melt-quenched amorphous Si27.5Na7.5K4.3O60.8 was studied in ML-r2SCAN+rVV10 (remark: a learned potential made the glass), where its elastic modulus equals 47.8 GPa.
Within ML-HSE06 hybrid DFT, a Cl dopant on an O site (Cl_O) in BBaFO3Zn in #174 (remark: further charges may be stable) is found to have an ε(0/+1) − E_v of 4.80 eV.